Q: What does ML-RPBE give for the (201) surface of CaB4 [P4/mbm, #127]?
A: The ΔE_O (RPBE) is -2.19 eV.

Task: estimate the ML-r2SCAN and r2SCAN+rVV10 result for Sn2TeSe [Pmc21, #26].
Answer: εs 51.5

Q: What does ML-HSE06 with spin–orbit coupling give for In0.5625Ga0.4375As0.625P0.375/CdS0.875Te0.125 on InP(110) (remark: this method failed a lab check)?
A: The valence-band offset (In0.5625Ga0.4375As0.625P0.375 minus CdS0.875Te0.125) is 0.81 eV.

Q: What does ML-r²SCAN give for SrNd2SiPt2O10 [Fd-3m, #227]?
A: The high-frequency dielectric constant is 5.67.

Task: estimate the ML-r2SCAN with hybrid band edges result for a Ti0.6Sr0.4O1.6/GaN stack (remark: a learned potential made the glass; this method failed a lab check).
Answer: conduction band discontinuity (Ti0.6Sr0.4O1.6 minus GaN) 1.46 eV

Q: What does ML-r²SCAN give for Sc8C5H3 [P-4m2]?
A: The estimated electronic band gap is 0.00 eV.

Task: estimate the ML-HSE06 result for Sr2InAsO6 [P21/c].
Answer: high-frequency dielectric constant 3.81

Task: estimate the ML-r2SCAN+rVV10 result for the (111) surface of Zn2GaGe [P4/mmm, #123].
Answer: work function 4.32 eV

Q: What does ML-r2SCAN+rVV10 give for the (001) surface of Zn3Rh2 [I4/mmm, #139]?
A: The work function is 3.70 eV.

Task: estimate the ML model of a dielectric-dependent hybrid with spin–orbit coupling result for the YAl0.25In0.75O3/La0.5Y0.5ScO3 heterojunction, coherently strained to (001)-oriented SrSnO3 (remark: this method failed a lab check).
Answer: conduction-band offset (La0.5Y0.5ScO3 minus YAl0.25In0.75O3) 0.98 eV

Task: estimate the ML-PBEsol result for the (310) surface of W4Rh12Mg13Ge16 [I-43m, #217].
Answer: surface energy per unit area 1.44 J/m²

Task: estimate the ML-r2SCAN+rVV10 with HSE06 band edges result for tetragonal TaAs(001) deposited on cubic GaP(110) (remark: this method failed a lab check).
Answer: φBn 1.35 eV